Within ML-r²SCAN, a crystalline IrMo/a-HfSiO4 gate stack, interfacial oxygen 4.5 nm⁻² (remark: a learned potential made the glass; this method failed a lab check) is found to have a Φm,eff of 5.2 eV. Fe2CoNiPt [P-3m1] was studied in ML-r²SCAN, where its ħω_p equals 6.2 eV. A dilute Rh solute in W [Im-3m] was studied in ML-r²SCAN, where its enthalpy of dissolution of the solute from its elemental form equals 1.0 eV. Within ML-r²SCAN, a neutral Zn vacancy in ZnMn4Se8 [F-43m] (Zn-rich) is found to have a ΔEf of 2.1 eV. Within ML-r2SCAN+rVV10, non-crystalline silicon lanthanum aluminum oxynitride (La/(Si+La+Al) = 0.2, Al/(Si+La+Al) = 0.1, N/(N+O) = 0.76) (remark: a learned potential made the glass) is found to have an E-modulus of 160 GPa. SrCa2F7 [C2/m] was studied in ML-r²SCAN (remark: without LO-TO splitting), where its highest Γ-point phonon frequency equals 400 cm-1. The (110) surface of Hf2PdPt3 [P4mm] was studied in ML-r²SCAN, where its surface formation energy equals 1.7 J m⁻². non-crystalline Ge0.35As0.27Se0.23S0.15 was studied in an ML model of a learned potential, where its specific mass equals 4.3 g/cc. Within ML-HSE06 + SOC, In0.625Ga0.375As0.875P0.125/In0.5Al0.1875Ga0.3125As on InP(001) (remark: this method failed a lab check) is found to have a valence band offset of In0.625Ga0.375As0.875P0.125 with respect to In0.5Al0.1875Ga0.3125As of 0.1 eV. Ge12Si12O47Te [P1] was studied in ML-r2SCAN+U (remark: without LO-TO splitting), where its highest Γ-point phonon frequency equals 1176 cm-1. BeCo/In2AsP (001) was studied in ML-r²SCAN, where its γ_int equals 0.8 J m⁻². Within ML-HSE06 + SOC, the junction between Al0.4375Ga0.5625As0.25Sb0.75 and Zn0.1875Cd0.8125Se0.9375Te0.0625, pseudomorphic on GaSb(001) (remark: this method failed a lab check) is found to have a valence band offset of Al0.4375Ga0.5625As0.25Sb0.75 with respect to Zn0.1875Cd0.8125Se0.9375Te0.0625 of 1.1 eV. Rb2K2Cd3O5 [P-1] was studied in ML-r²SCAN, where its directionally averaged lattice thermal conductivity κl at 300 K for a monoisotopic composition (Peierls–Boltzmann equation, r2SCAN) equals 0.9 W/(m·K). Within ML-r2SCAN+U, Ba3Al3TaSi2O14 [P321] is found to have an average electron effective mass of 2.6 m0. The (100) surface of Gd3Y6Al4Ni21 [P-1] was studied in ML-r²SCAN, where its work function Φ equals 3.4 eV. amorphous Si52Fe48 oxide was studied in ML-r²SCAN (remark: a learned potential made the glass), where its per-atom formation energy equals -2.6 eV per atom.